Approximate values from a learned model for possibly hypothetical materials (not first-principles results)

With ML-HSE06, we obtain for Zr on the Y site in moskvinite KNa2YSi6O15 (remark: further charges may be stable) a transition level ε(+/0) measured from the VBM of 5.64 eV.

With ML-r2SCAN, we obtain for YSr2(OH)7 [C2/c] an ε_inf of 2.81.

Calculations on LiY3SiS7 [P63] with ML-r2SCAN yield a CBM effective mass of 0.91 mₑ.

Calculations on cobalt-nickel-phosphorus glass (49 at.% Co, 8 at.% Ni and 43 at.% P) with ML-r2SCAN (remark: a learned potential made the glass) yield a formation energy E_f of -0.31 eV per atom.

Calculations on a film of orthorhombic MgSiN2 (010) on monoclinic ZnV2O6 (10-1) with ML-r²SCAN+rVV10 with HSE06 band edges yield a valence band offset of MgSiN2 with respect to ZnV2O6 of 1.18 eV.

Calculations on the (110) facet of Ac2MnIn [Fm-3m] with ML-RPBE yield a DFT-RPBE adsorption energy E_ads of H of -0.52 eV.

Calculations on the (021) facet of W3IrSi8 [Cmmm] with ML-RPBE yield a DFT-RPBE adsorption energy E_ads of N of -0.39 eV.

Calculations on a vacancy on the Si sublattice in AlGeSiTe [P-3m1] (defect formation energy minimized over growth conditions) with ML-r²SCAN with HSE06 band edges (remark: further charges may be stable) yield an E_form (EF at midgap) of 1.80 eV.

Calculations on amorphous Be1O0.73N0.18 on 4H-SiC with ML-r²SCAN with hybrid band edges (remark: a learned potential made the glass; this method failed a lab check) yield a conduction band offset (Be1O0.73N0.18 relative to 4H-SiC) of 1.91 eV.

With ML-r2SCAN, we obtain for V3Cu6Ge2B3Au6 [P42/mmc] a predicted electronic band gap of 0.00 eV.

With an ML model of a dielectric-dependent hybrid + SOC, we obtain for the KTaxSb1−xO3 (x = 0.25)–LaAlxIn1−xO3 (x = 0.25) heterointerface, coherently strained to (001)-oriented KTa0.25Sb0.75O3 (remark: this method failed a lab check) a valence band offset of KTa0.25Sb0.75O3 with respect to LaAl0.25In0.75O3 of -0.81 eV.

Calculations on TiN (110)/WSSe monolayer (Se side down) with ML-r²SCAN+rVV10 with HSE06 band edges (remark: this method failed a lab check) yield an n-type SBH of 0.47 eV.

With ML-r²SCAN+rVV10, we obtain for the fcc Au (100)/half-Heusler YPtSb (110) interface (remark: this method failed a lab check) an ideal work of separation of 2.23 J/m^2.

Calculations on Al on the Mg site in LaMg2NbN4 [Pmn21] with ML-HSE06 (remark: further charges may be stable) yield a transition level ε(+/0) measured from the VBM of 3.25 eV.

With ML-r2SCAN, we obtain for Au2S3 [P21/m] a predicted electronic band gap of 0.30 eV.

Calculations on Sn(100) on Ta3N5(011) (pseudobrookite structure) with ML-r²SCAN+rVV10 with HSE06 band edges yield an n-type SBH of 0.00 eV.

With ML-HSE06 + SOC, we obtain for the GaAs1−xPx (x = 0.4375)–InxAl1−xP (x = 0.25) heterointerface, coherently strained to (110)-oriented GaAs (remark: this method failed a lab check) a conduction band offset of In0.25Al0.75P with respect to GaAs0.5625P0.4375 of -0.14 eV.

With ML-r2SCAN, we obtain for BaHf2In4Tc4O19 [C2/c] an ε(0) of 27.2.

Calculations on ZnNi3O7 [R-3] with ML-r²SCAN+U yield an ε_inf of 8.6.

With ML-r2SCAN, we obtain for the (103) facet of TiFe2Si2 [I4/mmm] an electron work function of 4.51 eV.

Calculations on the Pd_Si–Si_Pd double antisite in LaPd2Si2 [P4/nmm] (charge: 0) with ML-r2SCAN yield a close anti-site pair energy of 0.81 eV.

Calculations on amorphous Sb14Ge9Ag13Se64 with ML-r²SCAN with HSE06's shift (remark: a learned potential made the glass; this method failed a lab check) yield a predicted Eg (Tauc) of 1.16 eV.

With ML-r2SCAN, we obtain for Nb2Mo2O11 [P1] a high-frequency dielectric constant ε∞ (r2SCAN) of 5.10.

Calculations on Na2ZnGa4O2F12 [P-1] with ML-r2SCAN yield a CBM effective mass of 0.49 mₑ.